According to ML-r2SCAN, ScMg2Au2Ge2 [R-3m] has a states at Fermi level with spin-orbit coupling of 0.255 per eV per atom.
At the ML-r2SCAN level, Y2NbAlN [P4/mmm] shows an interband ε2 (1 eV) of 20.8.
At the ML-r²SCAN+rVV10, against HSE06's band edges level, the H interstitial (H_i) in HgBe4Te5 [I-4m2] shows a defect's deepest level, from the nearer band edge of 0.55 eV.
According to ML-r2SCAN, Er7CuI3Cl9 [P3] (remark: 4f levels left out) has a predicted least direct gap of 0.72 eV.
At the ML-r2SCAN level, SrMg2Al2N4 [Cm] shows a highest polar longitudinal frequency of 819 cm-1.
At the ML-r2SCAN level, LaIrCuGa5 [Imm2] shows a Poisson ratio of 0.302.
According to ML-r2SCAN, ordered Hg0.8Cd0.2S [P-42_1c] (temperature: 300 K) has a frequency below which heat is carried (50%) of 47.8 cm-1.
At the ML-r2SCAN level, Ba3Y3Sb2As6 [P2/m] shows a permittivity at 633 nm (ε1) of 6.4.